According to ML-r²SCAN, indium fluoride (space group Pnma, #62) has a band gap Eg neglecting spin-orbit coupling (r2SCAN) of 4.7 eV. According to ML-r2SCAN+U, Ga3GeMn8O26P4 (space group C2/c, #15) has a highest lattice vibrational frequency of 1116 cm^-1. At the ML-r2SCAN + spin-orbit coupling level, Ba2Bi2O5 (space group P21/c) shows a valence-band spin-splitting constant of 0.000 eV Å. According to ML-r²SCAN, Ag9Al3Ir12Ru8 (space group P-4m2, #115) has a universal anisotropy index (5G_V/GR + KV/KR − 6) of 0.6. According to ML-r²SCAN, CuHfPtZn (space group F-43m, #216) has a DOS spin polarization at EF of 0 %. At the ML-r²SCAN level, GaGe (space group Imm2, #44) shows an ε2^inter(0.75 eV) of 4.3. According to ML-r²SCAN, TiCuSn2 (space group P4/nmm) has an ε2^inter(1 eV) of 28. At the ML-r2SCAN+U level, CoMgP2O7 (space group P1) shows a vibrational Helmholtz free energy at 600 K of 3 meV atom⁻¹. According to ML-r²SCAN, Rh5Ni9Si7 (space group P-6) (remark: probably metallic, and in good metals electrons carry most of the heat) has a minimal lattice thermal conductivity (k_min) of 1.3 W/m-K. According to ML-r2SCAN+rVV10, AsCsMgS3 (space group P2/m, #10) (evaluated at temperature T = 300 K) has a phononic thermal diffusivity of 0.6 mm²/s. According to ML-r2SCAN with HSE06 band edges, a Cl atom occupying an O lattice site (Cl(O)) in scandium disilicate (space group C2/m, #12) (at the defect's most favorable μ limit) (remark: further charges may be stable) has a formation energy E_f of the defect with charge 0 for a Fermi level at the top of the valence band of 3.5 eV. At the ML-r2SCAN+rVV10 and r2SCAN level, TlI3 (space group I222) shows a band center of the strongest IR absorption of 82 cm^-1. At the ML-r2SCAN+rVV10 level, Bi(0001) bonded to V-terminated V2AlC(0001) (211 MAX structure) shows a metal–substrate distance of 2.4 Å. At the ML-r²SCAN level, scandium chromite (space group R-3, #148) shows a magnetization of 0.00 T. At the ML-r2SCAN+rVV10 shifted to the HSE06 gap level, BeCs2Na2Sb2 (space group R-3m, #166) shows a coefficient of direct absorption for 589 nm light of 0 per μm. At the ML-r2SCAN with HSE06 band edges level, H in an interstitial position (H(i)) in Al2GeSe (space group I-42d, #122) (at the defect's most favorable μ limit) (remark: further charges may be stable) shows a formation energy E_f of the defect with charge -1 for a Fermi level at the top of the valence band of 2.6 eV.